A fitted model's guesses for possibly hypothetical materials (not first-principles results)

ML-r2SCAN+rVV10 with HSE06 band edges gives cubic CdO(100) covered by tetragonal CuAl₂(101) (remark: this method failed a lab check) a Schottky barrier height for electrons of -1.0 eV.